# Values estimated by a neural network for materials that may not exist (not simulated directly)

Mg3HgTe4 in P-43m, cubic; ML-r2SCAN meta-GGA; average LTC at 300 K excluding isotope scattering, from r2SCAN Boltzmann transport calculations: 2.5 W m⁻¹ K⁻¹
β-Ga1.75In0.25O3–β-Al0.75In0.5Ga0.75O3 heterointerface, (010) orientation, at the in-plane lattice constant of β-Al0.5Ga1.5O3; an ML model of a dielectric-dependent hybrid + SOC (remark: this method failed a lab check); Ev(β-In0.25Ga1.75O3) - Ev(β-Al0.75In0.5Ga0.75O3): -0.1 eV